Estimates, from a fitted model

# ML-estimated Debye temperature [K]; ML-estimated highest phonon frequency [cm⁻¹]; ML-estimated linear thermal expansion coefficient [10⁻⁶/K]
TbSeTe: 218 194 13.7
Fe0.95Ru0.05: 454 313 11.3
SrInSi3 (space group I4mm, no. 107): 320 379 13.3
Mn3O2P2Sr2: 309 480 15.0
Mo5P1.09B1.91: 497 586 7.5
ZnAgAs: 230 197 18.5
ZrS1.84O0.16 (space group P-3m1, no. 164): 278 413 12.8
Sr2Cu2Ni(IO)2: 188 516 18.6
MoW8: 386 247 4.8
Ca2Cu6Co5: 342 303 15.2
Pt0.15Eu0.85 (space group Im-3m): 126 112 27.6
Te3Cu2Al18: 346 356 14.2
HoPtI5: 114 196 25.1
YbTa2Mo: 213 225 7.9
NbMnTi: 369 331 8.6
VAlB2: 936 788 8.8
RhPAu: 248 368 10.6
Zr2RuPdAl2 (space group I-42d, no. 122): 318 358 9.5
HfCoAs: 374 287 9.3
Ce2P3 (space group I-43d, no. 220): 309 343 12.1
Sn3Tm3Fe: 243 216 13.1
CeMo2Sn2C: 282 538 9.4
SrSiP: 351 506 11.2
F2Pb0.9Mn0.1: 211 375 23.6